Crystal & Space group & Case & Functional & BEEF-vdW oxygen adsorption energy E_ads [eV] \\
\hline
Mg-Ni-Cu compound Mg14NiCu & Amm2 & (104) slab & ML-BEEF-vdW, on RPBE's structures & -2.04 \\